tetragonal InFeSb₂ (P-4m2), indium-site vacancy (VIn), in the growth that favours it most
functional: ML-r²SCAN+rVV10 with HSE06 band edges
remark: further charges may be stable
formation energy ΔEf with the Fermi level at the center of the bandgap: 1.39 eV

orthorhombic Al₂GeO₄F₂ (Pnma), zirconium-for-aluminum substitution (ZrAl), in the growth that favours it most
functional: ML-r²SCAN with HSE06 band edges
remark: further charges may be stable
formation energy ΔEf with the Fermi level at the center of the bandgap: 1.15 eV

monoclinic KIn₃C₄N₆ (Cc), sulfur-for-nitrogen substitution (SN), in the growth that favours it most
functional: ML-r²SCAN with HSE06 band edges
remark: further charges may be stable
formation energy ΔEf with the Fermi level at the center of the bandgap: 2.34 eV

orthorhombic Mg₃Al₂GaSb₃Te₃ (Cmc2₁), nitrogen-for-tellurium substitution (NTe), in the growth that favours it most
functional: ML-r²SCAN+rVV10 with HSE06 band edges
remark: further charges may be stable
formation energy ΔEf with the Fermi level at the center of the bandgap: 2.36 eV